the BiPt/a-HfO2 interface was studied in ML-DFT (r2SCAN) (remark: a learned potential made the glass; this method failed a lab check), where its effective work function equals 4.34 eV.